Machine-learning estimates, not calculations

Calculations on the Ni–Sc complex (Ni_i–Sc_Si) in 4H-silicon carbide [P63mc, #186] with estimated HSE06 (remark: shallow levels aren't counted) yield a transition level above valence band (+1/0) of 0.69 eV.

Calculations on the O–Na complex (O_i–Na_Hf) in monoclinic hafnia [P21/c, #14] with ML-predicted HSE06 (remark: shallow levels aren't counted) yield a transition level above valence band (-1/-3) of 2.03 eV.

Calculations on interstitial F (F_i) diffusion in gallium nitride (charge state +1) with estimated r2SCAN yield a migration barrier of 1.87 eV.

Calculations on the N–Sc complex (N_i–Sc_Ga) in β-gallium(III) oxide with ML-estimated HSE06 (remark: shallow levels aren't counted) yield a transition level above valence band (+2/+1) of 1.27 eV.